Properties predicted by machine learning for known or invented materials (not first-principles results):

SrMgTiPt2 [I-4m2]; ML-DFT-r2SCAN; predicted VBM–CBM gap: 0.00 eV
Ba3In2W2 [C2/m]; ML-DFT-r2SCAN; Drude plasma frequency: 2.39 eV
RaSiN2 [Cmce], (001) surface, from the bulk band edges; ML-DFT-HSE06; ionization energy: 3.91 eV
LaMgSbO [P4/nmm], neutral vacant magnesium site, Mg-rich regime; ML-DFT-r2SCAN; E_f: 2.59 eV